Estimated by a model fitted to DFT

## Cmc21 WP2(010) on Fm-3m NbN(100)
ML-r²SCAN+rVV10 results
W_sep: 1.9 J m⁻²

## Pm-3m YAg(110) on Pmmn Cu3Ge(001)
ML-r²SCAN+rVV10 results
W_sep: 2.5 J m⁻²

## Ta(111)/LuIr2(111) junction
ML-r²SCAN+rVV10 results
W_sep: 5.3 J m⁻²

## PdGa(100)/Ti2InN(0001) junction
ML-r²SCAN+rVV10 results
W_sep: 3.8 J m⁻²

## Pd(111) in contact with Ga-ended Ti2GaC(0001) (211 MAX structure)
ML-r²SCAN+rVV10 results
remark: this method has passed no lab check, and failed one on pairs that react
W_sep: 4.3 J m⁻²

## MnSb(10-11)/Ti5Se4(100) junction
ML-r²SCAN+rVV10 results
W_sep: 1.1 J m⁻²

## B13C2(01-12)/LaMg(110) junction
ML-r²SCAN+rVV10 results
W_sep: 3.6 J m⁻²

## Hf(0001) in contact with TiC(001) (rock salt structure)
ML-r²SCAN+rVV10 results
remark: this method has passed no lab check, and failed one on pairs that react
W_sep: 3.5 J m⁻²

## Pt3Sn(111) in contact with GeO2(110) (rutile structure)
ML-r²SCAN+rVV10 results
remark: this method failed a lab check: a work of adhesion's change between two substrates
W_sep: 0.9 J m⁻²

## Nb3Au(111)/Cu2ZnSiS4(010) junction
ML-r²SCAN+rVV10 results
remark: this method failed a lab check: work of separation
W_sep: 2.1 J m⁻²

## P63/mmc ZrNi3(10-10) on Fm-3m Cu(100)
ML-r²SCAN+rVV10 results
W_sep: 4 J m⁻²

## P4/nmm NdOCl(001) on P63/mmc Al5C3N(0001)
ML-r²SCAN+rVV10 results
W_sep: 0.3 J m⁻²

## Ti3Ge(101)/tetragonal MoO2(101) junction
ML-r²SCAN+rVV10 results
W_sep: 4 J m⁻²

## hexagonal Co(0001)/NdCd(111) junction
ML-r²SCAN+rVV10 results
W_sep: 2.9 J m⁻²

## CoSn2(100)/Y4C5(010) junction
ML-r²SCAN+rVV10 results
W_sep: 2.2 J m⁻²

## WC(10-11)/Nb3Te(100) junction
ML-r²SCAN+rVV10 results
W_sep: 4.2 J m⁻²